Crystal & Symmetry & Method & Electron effective mass mn* (density of states) [m₀] \\
\hline
monoclinic MgBe2F6 & No. 15 & ML-DFT (r2SCAN) & 0.63 \\
triclinic Ni2CoTi3(PO4)6 & No. 1 & ML-r²SCAN+U & 16.5 \\
monoclinic NaSmP2O7 & No. 14 & ML-DFT (r2SCAN) & 0.57 \\
Ca2MgZr4BeO12 & Pm & ML-DFT (r2SCAN) & 1.83 \\
orthorhombic C7H6N2O2Te & No. 33 & ML-r²SCAN+rVV10 & 6.0 \\
orthorhombic OsO2Be & No. 63 & ML-r²SCAN+rVV10 & 1.66 \\
orthorhombic Rb2UIr2S8 & No. 44 & ML-DFT (r2SCAN) & 11.9 \\
monoclinic Tl2Sr(CO)4 & No. 14 & ML-DFT (r2SCAN) & 1.81 \\
monoclinic GeSi5As4 & No. 12 & ML-r²SCAN+rVV10 & 0.68 \\
rhombohedral K4LiF5 & No. 166 & ML-DFT (r2SCAN) & 0.61 \\
monoclinic KYSiS4 & No. 11 & ML-DFT (r2SCAN) & 1.90 \\
orthorhombic Na3IBr2 & No. 71 & ML-r²SCAN+rVV10 & 0.31 \\
monoclinic K2SrPuBiSe7 & No. 9 & ML-r²SCAN+rVV10 & 10.8 \\
monoclinic antimony(III) telluride & No. 12 & ML-HSE06 with spin–orbit coupling & 0.31 \\
orthorhombic TlYSe3 & No. 63 & ML-r²SCAN+rVV10 & 0.64 \\
tetragonal PmCr2BF12 & No. 111 & ML-r²SCAN+U & 8.4 \\
monoclinic BiSO4F & No. 12 & ML-DFT (r2SCAN) & 1.58 \\
SmSb3Se6 & P21/m & ML-r²SCAN+rVV10 & 0.73 \\
rhombohedral SrSm2SnO6 & No. 148 & ML-DFT (r2SCAN) & 0.47 \\
tetragonal KRbMn2Fe2Br10 & No. 139 & ML-DFT (r2SCAN) & 8.1 \\
triclinic Ca2Zr7GeAs2O23 & No. 2 & ML-DFT (r2SCAN) & 2.34 \\
orthorhombic Ra5P2O2 & No. 46 & ML-r²SCAN+rVV10 & 0.242 \\
monoclinic Ra3PuO6 & No. 14 & ML-DFT (r2SCAN) & 16.6 \\
triclinic C12H9BrN2O4 & No. 2 & ML-r²SCAN+rVV10 & 7.4 \\